Sr6Zr3O10S2 (space group P2_1/c), O vacancy (V_{O}) diffusion, ion charge: -2, path: the easiest
functional: ML-r2SCAN+rVV10 on a learned potential's paths
activation barrier for hopping: 0.87 eV

Lu7AmPo4O8 (space group P2_1)
functional: ML-r2SCAN meta-GGA
effective mass of electrons: 7.1 mₑ